## Cr$_3$Sn$_4$O$_{12}$ (Im$\bar{3}$)
ML-r²SCAN results
bulk modulus B: 214 GPa

## Ag$_3$PdF$_8$ (C222)
ML-r²SCAN results
bulk modulus B: 26 GPa

## BaSr$_2$F$_8$ (C2/m)
ML-r²SCAN results
bulk modulus B: 58 GPa

## Tm$_3$Co$_4$Ge$_4$ (C2/m)
ML-r²SCAN results
bulk modulus B: 113 GPa

## Mo$_2$Fe$_3$Al (P6$_3$/mmc)
ML-r²SCAN results
bulk modulus B: 187 GPa

## SrNi$_4$Bi$_{12}$ (Im$\bar{3}$)
ML-r2SCAN+rVV10 results
bulk modulus B: 68 GPa

## Sr$_6$CaMg$_2$ (C2/m)
ML-r²SCAN results
bulk modulus B: 15 GPa

## ZrPtGa2Al (Imm2)
ML-r²SCAN results
bulk modulus B: 135 GPa

## PS (Immm)
ML-r2SCAN+rVV10 results
bulk modulus B: 12 GPa

## BeCu2Ge2 (I4/mmm)
ML-r²SCAN results
bulk modulus B: 103 GPa

## Fe$_{2}$CrTaSi$_{2}$ (P4mm)
ML-r²SCAN results
bulk modulus B: 179 GPa

## YScAg$_2$Pd$_4$ (I4mm)
ML-r²SCAN results
bulk modulus B: 121 GPa

## C$_4$H$_{10}$BaN$_8$O$_6$ (P$\bar{1}$)
ML-r2SCAN+rVV10 results
bulk modulus B: 24 GPa

## HfMn6Rh6 (Amm2)
ML-r²SCAN results
bulk modulus B: 165 GPa

## Y$_8$ZnCo$_4$Pd$_3$C$_4$ (I$\bar{4}$m2)
ML-r²SCAN results
bulk modulus B: 106 GPa

## La$_2$CuPd$_7$ (P4mm)
ML-r²SCAN results
bulk modulus B: 122 GPa

## Sb$_2$O$_3$ (R$\bar{3}$c)
ML-r2SCAN+U results
bulk modulus B: 14 GPa

## MnNb3S6 (P6322)
ML-r²SCAN results
bulk modulus B: 69 GPa

## Cu$_3$Ru$_8$ (Pm$\bar{3}$m)
ML-r²SCAN results
bulk modulus B: 271 GPa

## Sr$_3$Sb$_5$Te$_3$As$_2$ (C2/m)
ML-r2SCAN+rVV10 results
bulk modulus B: 40 GPa

## VNiPt2 (Cmcm)
ML-r²SCAN results
bulk modulus B: 245 GPa

## Ni$_4$Pt$_4$Cu$_5$ (I4/m)
ML-r²SCAN results
bulk modulus B: 206 GPa

## GaON (C2/m)
ML-r²SCAN results
bulk modulus B: 106 GPa

## LaTiPO (P4/nmm)
ML-r²SCAN results
bulk modulus B: 86 GPa

## CuNb$_2$O$_6$ (P$\bar{1}$)
ML-r²SCAN results
bulk modulus B: 95 GPa

## TbDyCo$_2$Si$_2$C (R$\bar{3}$m)
ML-r²SCAN results
bulk modulus B: 137 GPa

## Mn$_2$Pd$_4$AlSn (R$\bar{3}$m)
ML-r²SCAN results
bulk modulus B: 146 GPa

## Sm$_5$PdZn$_4$ (P4/mmm)
ML-r²SCAN results
bulk modulus B: 64 GPa

## Ti$_2$Nb$_2$In (C2/m)
ML-r²SCAN results
bulk modulus B: 130 GPa

## C$_{28}$H$_{28}$F$_2$Cd$_2$N$_4$O$_{10}$ (P$\bar{1}$)
ML-r2SCAN+rVV10 results
bulk modulus B: 14 GPa

## RbMnP$_2$O$_7$ (P2$_1$/c)
ML-r2SCAN+U results
bulk modulus B: 52 GPa

## Zn$_2$Al$_2$Se$_5$ (C2)
ML-r2SCAN+rVV10 results
bulk modulus B: 47 GPa